Surrogate-model predictions.

compound	space group	case	method	remark	result
amorphous yttrium niobium magnesium oxynitride (Nb/(Y+Nb+Mg) = 0.4, Mg/(Y+Nb+Mg) = 0.17, N/(N+O) = 0.2)	-	-	ML-r2SCAN meta-GGA	a learned potential made the glass	static dielectric constant ε0 21.8
Ca0.5Pb0.5Zr0.75Hf0.25O3/LaGa0.5Sc0.5O3 heterostructure on KTaO3(001)	-	-	an ML model of a dielectric-dependent hybrid + SOC	this method failed a lab check	valence band offset Ev(Ca0.5Pb0.5Zr0.75Hf0.25O3) − Ev(LaGa0.5Sc0.5O3) 1.09 eV
HfAl3 on SiGe(110)	-	-	ML-r2SCAN meta-GGA	-	specific interfacial energy 1.09 J/m²
TlScSe2 (0001)	R-3m, No. 166	-	ML-r²SCAN+rVV10	-	specific surface energy 0.31 J/m²
BaSi2O2N2	Pbcn, No. 60	Ti_Si	ML-r²SCAN with HSE06 band edges	further charges may be stable	acceptor ionization energy (0/−1) 4.24 eV
Ti2Ir3Rh	R-3m	-	ML-DFT (PBEsol)	-	formation energy from the elements -0.63 eV per atom
Mg2TaNi3Bi3 (100)	Cc, No. 9	from the bulk band edges	ML-r²SCAN+rVV10	-	ionisation energy 4.07 eV
La2Ac2RuZn2	C2/m	neutral La vacancy, La-rich	ML-r2SCAN meta-GGA	-	energy of formation 2.07 eV
magnesium diboride contact to germanium(111)	-	-	ML-r²SCAN with HSE06 band edges	this method failed a lab check	Ec − EF at the interface 0.53 eV
Ti3Pt	Pm-3n	(111) surface	ML-r²SCAN+rVV10	-	work function Φ 3.62 eV
Zr4Sc2Ag3Te12AuS2	Imm2, No. 44	-	ML-HSE06 hybrid DFT	-	predicted VBM–CBM gap 0.00 eV
Li2CdPb (331)	F-43m, No. 216	-	ML-r2SCAN meta-GGA	-	work function Φ 3.65 eV